Estimated by a model fitted to DFT

ML-estimated r2SCAN+rVV10 predicts that cubic PdCu<sub>3</sub>(100)/hexagonal NdGa<sub>2</sub>(10-12) has a work of separation of 2.92 J/m². ML-estimated r2SCAN+rVV10 predicts that rhombohedral NaTmS<sub>2</sub>(10-14)/cotunnite-type BaH<sub>2</sub>(100) has a work of separation of 0.91 J/m². ML-estimated r2SCAN+rVV10 predicts that orthorhombic NiGe(101)/trigonal CaI<sub>2</sub>(0001) (remark: this method failed a lab check: work of separation) has a work of separation of 0.25 J/m². ML-estimated r2SCAN+rVV10 predicts that tetragonal CoPt(001)/cubic GaP(110) (remark: this method failed a lab check: work of separation) has a work of separation of 3.28 J/m². ML-estimated r2SCAN+rVV10 predicts that cubic SrPd<sub>2</sub>(110)/cubic GaAs(100) (remark: this method failed a lab check: work of separation) has a work of separation of 2.22 J/m². ML-estimated r2SCAN+rVV10 gives orthorhombic IrSi(101)/cubic LaS(100) a work of separation of 2.23 J/m². ML-estimated r2SCAN+rVV10 gives Pmmn RuB2(100) on Im-3m Nb(110) a work of separation of 5.01 J/m². ML-estimated r2SCAN+rVV10 gives the Rh(111)/B-terminated MgB<sub>2</sub>(0001) interface (remark: this method has passed no lab check, and failed one on pairs that react) a work of separation of 5.35 J/m².